These calculated values have been blurred a little, so none is exact.

With exchange and correlation described by approximate r²SCAN, the [1 0 0] migration barrier for copper diffusing interstitially in ordered ferroelectric ZrHfO4 (Pc, q = +2, unpaired electrons: 1) is about 1.79 eV.
Note on aluminum diffusing interstitially in zinc-blende CdTe (F-43m, q = +1): energy barrier for three-dimensional migration with approximate r²SCAN is 0.77 eV.
For a Cl_C-As_Si pair in 4H-SiC, the approximate HSE06 association energy for neutral defects (energy cost of separating the pair) is 2.10 eV.
System: Mg_Ge or Mg_Si at the Si0.75Ge0.25/Si(110) interface (impurity sheet density 1.19×10¹⁴ cm⁻²) (remark: another sort of site lies lower; the alloy is an ordered stand-in); functional: approximate r²SCAN; transfer energy from bulk Si to bulk Si0.75Ge0.25: about -0.32 eV.
Modelling the P-doped a-Ni0.50(Si,Ge)0.50/Si0.5Ge0.5 interface (sample 3, dopant on Si site 3 in layer 1, coordination 3 Ni + 2 Ge + 1 Si) with approximate HSE06 (VASP, unrelaxed), one finds that the ΦBn shift is -0.24 eV.
We consider Hf on Si's site next to O on N's site in beta-Si3N4 (P63/m) (remark: the host may rearrange around Hf_Si–O_N(-1)), for which the approximate HSE06 metastable (0/−) thermodynamic transition level below the conduction band edge is 2.2 eV.
Note that the approximate r2SCAN (VASP, relaxed) segregation energy with respect to a bulk site for the C_Si defect coordinated to 1 Pt and 3 Si at site 3 in plane 1 of Si/a-Pt0.50Si0.50 junction sample 1 is about 0.1 eV.
As for the GaP/Si(001) heterojunction with Li incorporated interstitially at the interface (impurity sheet density 1.69×10¹⁴ cm⁻²), the energy of an interstitial in bulk GaP relative to the main interface site with approximate HSE06 comes out at 0.4 eV.
We report the approximate r²SCAN 2D migration barrier in the (0 0 1) plane for palladium diffusing interstitially in bulk 2H-WS2 (P63/mmc, q = 0) as 0.87 eV.
The approximate r2SCAN+rVV10 with HSE06 band edges result for the electron injection barrier of Ir(111) on PbF2(110) (fluorite structure) is about 3.01 eV.
For the GaAs/Ge(110) heterojunction with S replacing an interfacial Ge atom (impurity sheet density 1.46×10¹⁴ cm⁻²) (remark: another sort of site lies lower), the interfacial segregation energy (Ge bulk reference) expected from approximate r²SCAN is -0.42 eV.
Next is vacancy-assisted diffusion of substitutional yttrium on titanium sites in rutile TiO2 (P42/mnm, q = -5) (remark: The guest and the vacancy have formal charges of one sign, so they may repel, and be kept together only by the definition), where approximate r²SCAN puts the highest saddle-point energy for solute jumps at about 1.01 eV.
Evaluating the binding energy between a solute atom and a vacancy (positive if favourable) for vacancy-assisted diffusion of substitutional manganese on titanium sites in hcp Ti (P63/mmc) with approximate r²SCAN gives 0.1 eV.
Applied to Ga on Sn's site next to Nb on Sn's site in rutile SnO2 (P42/mnm), approximate HSE06 gives the association energy for neutral defects (energy cost of separating the pair) as about 2.8 eV.
Density functional theory with approximate HSE06 puts the metastable (4−/5−) thermodynamic transition level above the valence band edge for a Ti_Hf-Al_Hf pair in polar orthorhombic HfO2 (Pca21) at about 6.09 eV.
